Surrogate-model predictions

| formula | symmetry | system | functional | result |
|---|---|---|---|---|
| wurtzite gallium nitride | - | F–C defect pair (F_N–C_i) | surrogate HSE06 | binding energy for (F_N-C_i)^2+ formed from F_N^2+ + C_i^0 (energy cost of separating the pair) 0.93 eV |
| silicon-I | - | Ba–Fe defect pair (Ba_Si–Fe_i) | estimated HSE06 | binding energy for (Ba_Si-Fe_i)^0 formed from Ba_Si^0 + Fe_i^0 (energy cost of separating the pair) 1.13 eV |
| 3C-silicon carbide | F-43m | B–Cl defect pair (B_Si–Cl_C) | surrogate HSE06 | binding energy for (B_Si-Cl_C)^+ formed from B_Si^- + Cl_C^2+ (energy cost of separating the pair) 2.58 eV |
| zinc blende cadmium telluride | F-43m | I–Na defect pair (I_Te–Na_i) | estimated HSE06 | binding energy for (I_Te-Na_i)^2+ formed from I_Te^+ + Na_i^+ (energy cost of separating the pair) -0.3 eV |
| quartz (silica) | P3_221 | Sr–O defect pair (Sr_Si–O_i) | surrogate HSE06 | binding energy for (Sr_Si-O_i)^2+ formed from Sr_Si^+ + O_i^+ (energy cost of separating the pair) 2.6 eV |
| cubic scandia | Ia-3 | Mg–Cr defect pair (Mg_Sc–Cr_i) | ML-estimated HSE06 | binding energy for (Mg_Sc-Cr_i)^2+ formed from Mg_Sc^- + Cr_i^3+ (energy cost of separating the pair) 1.42 eV |
| BN | F-43m | Ga on N's site next to Ti on B's site | surrogate HSE06 | binding energy for (Ga_N-Ti_B)^3+ formed from Ga_N^2+ + Ti_B^+ (energy cost of separating the pair) 0.13 eV |
| diamond-cubic Ge | Fd-3m | O on Ge's site next to interstitial N | ML-estimated HSE06 | binding energy for (O_Ge-N_i)^0 formed from O_Ge^0 + N_i^0 (energy cost of separating the pair) 1.9 eV |
| m-zirconium dioxide | - | Ge–P defect pair (Ge_Zr–P_O) | surrogate HSE06 | binding energy for (Ge_Zr-P_O)^7+ formed from Ge_Zr^0 + P_O^7+ (energy cost of separating the pair) 1.47 eV |
| wurtzite ZnO | P63mc | Cu on Zn's site next to Zr on Zn's site | ML-HSE06 | binding energy for neutral defects (energy cost of separating the pair) 0.83 eV |
| monoclinic HfO2 | P21/c | W on Hf's site next to W on Hf's site | ML-HSE06 | binding energy for (W_Hf-W_Hf)^- formed from W_Hf^- + W_Hf^0 (energy cost of separating the pair) 0.29 eV |
| diamond (carbon) | - | vacancy–Cl defect pair (V_C–Cl_i) | ML-estimated HSE06 | binding energy for (V_C-Cl_i)^- formed from V_C^- + Cl_i^0 (energy cost of separating the pair) 7.7 eV |
| bixbyite indium(III) oxide | Ia-3 | O–Ta defect pair (O_In–Ta_In) | surrogate HSE06 | binding energy for (O_In-Ta_In)^2+ formed from O_In^0 + Ta_In^2+ (energy cost of separating the pair) 0.83 eV |
| zircon-type hafnium silicate | - | Sc–vacancy defect pair (Sc_Hf–V_Si) | ML-HSE06 | binding energy for neutral defects (energy cost of separating the pair) 0.78 eV |
| cubic yttria | Ia-3 | Li–Na defect pair (Li_Y–Na_i) | estimated HSE06 | binding energy for (Li_Y-Na_i)^2+ formed from Li_Y^+ + Na_i^+ (energy cost of separating the pair) 0.53 eV |
| rutile titanium dioxide | P4_2/mnm | Mg–S defect pair (Mg_Ti–S_O) | surrogate HSE06 | binding energy for neutral defects (energy cost of separating the pair) 2.65 eV |
| w-aluminum nitride | - | As–Ta defect pair (As_N–Ta_Al) | ML-estimated HSE06 | binding energy for (As_N-Ta_Al)^+ formed from As_N^0 + Ta_Al^+ (energy cost of separating the pair) 0.59 eV |
| β-Si3N4 | P63/m | C on N's site next to Sn on Si's site | estimated HSE06 | binding energy for (C_N-Sn_Si)^- formed from C_N^- + Sn_Si^0 (energy cost of separating the pair) 0.16 eV |
| IGZO (InGaZnO4) | P2/m | Hf–Ti defect pair (Hf_In–Ti_In), an ordered alloy | ML-predicted HSE06 | binding energy for Fermi energy at the valence band edge (energy cost of separating the pair) -0.12 eV |
| alpha-aluminum oxide | R-3c | Fe–Sr defect pair (Fe_Al–Sr_Al) | ML-HSE06 | binding energy for neutral defects (energy cost of separating the pair) 0.94 eV |
| hexagonal La2O3 | P-3m1 | Sn on La's site next to W on La's site | estimated HSE06 | binding energy for (Sn_La-W_La)^- formed from Sn_La^- + W_La^0 (energy cost of separating the pair) 0.48 eV |
| cuprite (copper(I) oxide) | - | Al–vacancy defect pair (Al_Cu–V_Cu) | surrogate HSE06 | binding energy for (Al_Cu-V_Cu)^+ formed from Al_Cu^2+ + V_Cu^- (energy cost of separating the pair) 1.6 eV |
| antiferrodistortive STO | - | vacancy–Mn defect pair (V_Ti–Mn_i) | surrogate HSE06 | binding energy for (V_Ti-Mn_i)^2- formed from V_Ti^4- + Mn_i^2+ (energy cost of separating the pair) 1.85 eV |
| zinc blende gallium arsenide | - | Li–Mg defect pair (Li_Ga–Mg_Ga) | ML-HSE06 | binding energy for Fermi energy at mid-gap (energy cost of separating the pair) -0.53 eV |